Estimated by a model fitted to DFT

We ran ML-estimated hybrid DFT (HSE06) on a defect pair of Al-site Ca and the As vacancy (Ca_Al–V_As) in zincblende aluminum arsenide and found that its binding energy of the complex (energy cost of separating the pair) for (Ca_Al–V_As)•• formed from Ca_Al′ + V_As••• is 2.08 eV.
When a defect pair of Al-site B and the Cu interstitial (B_Al–Cuᵢ) in α-alumina is calculated with estimated hybrid DFT (HSE06), the binding energy of the complex (energy cost of separating the pair) for (B_Al–Cuᵢ)••• formed from B_Al• + Cuᵢ•• is 0.88 eV.
When a defect pair of Y-site As and the Cu interstitial (As_Y–Cuᵢ) in cubic yttrium oxide (#206) is calculated with ML-estimated hybrid DFT (HSE06), the binding energy of the complex (energy cost of separating the pair) for (As_Y–Cuᵢ)• formed from As_Y× + Cuᵢ• is 0.97 eV.
We ran surrogate hybrid DFT (HSE06) on Lu on Hf's site next to N on O's site in HfZrO4 (Pc) (an ordered alloy) and found that its binding energy of the complex (energy cost of separating the pair) for (Lu_Hf–N_O)× formed from Lu_Hf′ + N_O• is 0.27 eV.
We ran ML-predicted hybrid DFT (HSE06) on a defect pair of Ge-site Cu and the H interstitial (Cu_Ge–Hᵢ) in rutile germanium dioxide (#136) and found that its binding energy of the complex (energy cost of separating the pair) for EF at midgap is 1.61 eV.
When a defect pair of Ga-site Hf and Ga-site Mn (Hf_Ga–Mn_Ga) in hexagonal gallium nitride is calculated with ML-predicted hybrid DFT (HSE06), the binding energy of the complex (energy cost of separating the pair) for (Hf_Ga–Mn_Ga)• formed from Hf_Ga• + Mn_Ga× is 0.22 eV.
When a defect pair of antisite Ga on the As sublattice and the Cr interstitial (Ga_As–Crᵢ) in zincblende gallium arsenide is calculated with ML-hybrid DFT (HSE06), the binding energy of the complex (energy cost of separating the pair) for neutral defects is 2.06 eV.
When Y on Al's site next to Zn on Al's site in wurtzite AlN (P63mc) is calculated with ML-hybrid DFT (HSE06), the binding energy of the complex (energy cost of separating the pair) for (Y_Al–Zn_Al)• formed from Y_Al× + Zn_Al• is 0.23 eV.
When Pd on Si's site next to Sb on Si's site in diamond cubic Si (Fd-3m) is calculated with ML-estimated hybrid DFT (HSE06), the binding energy of the complex (energy cost of separating the pair) for neutral defects is 0.85 eV.
We ran ML-estimated hybrid DFT (HSE06) on a defect pair of the Co interstitial and the Cr interstitial (Coᵢ–Crᵢ) in monoclinic zirconia and found that its binding energy of the complex (energy cost of separating the pair) for (Coᵢ–Crᵢ)• formed from Coᵢ• + Crᵢ× is 0.53 eV.
When a defect pair of S-site Cl and Mo-site Sr (Cl_S–Sr_Mo) in molybdenite (molybdenum disulfide) (#194) is calculated with surrogate hybrid DFT (HSE06), the binding energy of the complex (energy cost of separating the pair) for neutral defects is 1.79 eV.
When a defect pair of Ga-site P and Ga-site Sr (P_Ga–Sr_Ga) in monoclinic gallium oxide is calculated with ML-estimated hybrid DFT (HSE06), the binding energy of the complex (energy cost of separating the pair) for (P_Ga–Sr_Ga)•• formed from P_Ga•• + Sr_Ga× is 0.66 eV.
We ran estimated hybrid DFT (HSE06) on a defect pair of Hf-site Al and Hf-site In (Al_Hf–In_Hf) in o-hafnium oxide (#29) and found that its binding energy of the complex (energy cost of separating the pair) for (Al_Hf–In_Hf)′′ formed from Al_Hf′ + In_Hf′ is 0.01 eV.
When B on Sc's site next to Mg on Sc's site in cubic Sc2O3 (Ia-3) is calculated with ML-hybrid DFT (HSE06), the binding energy of the complex (energy cost of separating the pair) for (B_Sc–Mg_Sc)• formed from B_Sc• + Mg_Sc× is 0.86 eV.
When a defect pair of In-site Mg and As-site S (Mg_In–S_As) in CuAu-I ordered InGaAs₂ (chemically ordered alloy) is calculated with estimated hybrid DFT (HSE06), the binding energy of the complex (energy cost of separating the pair) for EF at the VBM is 0.56 eV.
We ran ML-hybrid DFT (HSE06) on interstitial H next to interstitial Mn in zinc-blende SiGe (F-43m) (an ordered alloy) and found that its binding energy of the complex (energy cost of separating the pair) for (Hᵢ–Mnᵢ)× formed from Hᵢ′ + Mnᵢ• is 1.26 eV.
We ran ML-predicted hybrid DFT (HSE06) on a defect pair of W-site As and the O interstitial (As_W–Oᵢ) in 2H-tungsten diselenide (#194) and found that its binding energy of the complex (energy cost of separating the pair) for (As_W–Oᵢ)× formed from As_W× + Oᵢ× is 0.23 eV.
When a defect pair of Si-site Zn and Si-site Zn (Zn_Si–Zn_Si) in low quartz (silica) is calculated with ML-hybrid DFT (HSE06), the binding energy of the complex (energy cost of separating the pair) for (Zn_Si–Zn_Si)′′′′ formed from Zn_Si′′ + Zn_Si′′ is -2.57 eV.
We ran ML-hybrid DFT (HSE06) on a defect pair of the Sb vacancy and the Co interstitial (V_Sb–Coᵢ) in gallium antimonide-I and found that its binding energy of the complex (energy cost of separating the pair) for neutral defects is 1.59 eV.
When a defect pair of B-site Si and B-site W (Si_B–W_B) in h-boron nitride is calculated with ML-estimated hybrid DFT (HSE06), the binding energy of the complex (energy cost of separating the pair) for neutral defects is 1.49 eV.
We ran ML-estimated hybrid DFT (HSE06) on a defect pair of the Be interstitial and the O interstitial (Beᵢ–Oᵢ) in diamond-cubic germanium (#227) and found that its binding energy of the complex (energy cost of separating the pair) for EF at the CBM is 0.67 eV.
When a defect pair of C-site Se and Si-site Ti (Se_C–Ti_Si) in 4H-silicon carbide (#186) is calculated with ML-predicted hybrid DFT (HSE06), the binding energy of the complex (energy cost of separating the pair) for neutral defects is 1.33 eV.
We ran ML-estimated hybrid DFT (HSE06) on a defect pair of In-site Lu and the Fe interstitial (Lu_In–Feᵢ) in zincblende indium phosphide (#216) and found that its binding energy of the complex (energy cost of separating the pair) for (Lu_In–Feᵢ)•• formed from Lu_In× + Feᵢ•• is 0.17 eV.
When Hf on Mg's site next to interstitial K in MgO (Fm-3m) is calculated with estimated hybrid DFT (HSE06), the binding energy of the complex (energy cost of separating the pair) for EF at the CBM is 0.51 eV.
When a defect pair of a C interstitial and the F interstitial (Cᵢ–Fᵢ) in cubic diamond (carbon) is calculated with ML-estimated hybrid DFT (HSE06), the binding energy of the complex (energy cost of separating the pair) for (Cᵢ–Fᵢ)• formed from Cᵢ• + Fᵢ′ + h⁺ is 3.06 eV.
We ran estimated hybrid DFT (HSE06) on a defect pair of Cu-site Na and Cu-site Y (Na_Cu–Y_Cu) in cuprite cuprous oxide and found that its binding energy of the complex (energy cost of separating the pair) for EF at midgap is 0.23 eV.
We ran estimated hybrid DFT (HSE06) on a defect pair of Si-site Hf and the Li interstitial (Hf_Si–Liᵢ) in β-silicon nitride and found that its binding energy of the complex (energy cost of separating the pair) for EF at midgap is 0.24 eV.
We ran ML-hybrid DFT (HSE06) on a defect pair of O-site Se and the Na interstitial (Se_O–Naᵢ) in hexagonal lanthanum oxide and found that its binding energy of the complex (energy cost of separating the pair) for (Se_O–Naᵢ)• formed from Se_O× + Naᵢ• is 0.18 eV.
We ran ML-estimated hybrid DFT (HSE06) on a defect pair of Hf-site K and Hf-site Zn (K_Hf–Zn_Hf) in tetragonal hafnium silicate (HfSiO₄) (#141) and found that its binding energy of the complex (energy cost of separating the pair) for (K_Hf–Zn_Hf)× formed from K_Hf× + Zn_Hf× is 1.55 eV.
When W on Ti's site next to a vacancy of O in anatase TiO2 (I41/amd) is calculated with ML-estimated hybrid DFT (HSE06), the binding energy of the complex (energy cost of separating the pair) for (W_Ti–V_O)•• formed from W_Ti× + V_O•• is 0.16 eV.